Estimates, from a fitted model

# ML-estimated highest zone-centre phonon frequency [THz]; ML-estimated thermal conductivity [W/(m K)]; ML-estimated mean atomic volume [Å³]; ML-estimated formation energy [eV/atom]
InP0.66Sb0.34: 9.3 8 28.1 -0.27
SrNdNb6FeO19: 26 1.6 12.41 -2.92
Al1.49Fe0.51O3: 25 9 9.32 -2.99
Mg2Eu3Si7: 12 2.9 21.1 -0.48
Mn3Co2S8 (No. 31): 12 2.7 17.06 -0.70
MnBaH2O3Cl: 74 2.1 13.84 -2.04
TiFeCr0.8Nd0.2PbO6 (No. 99): 22 2.2 11.61 -2.31
YBi2Pt4: 6.0 6.6 20.1 -0.62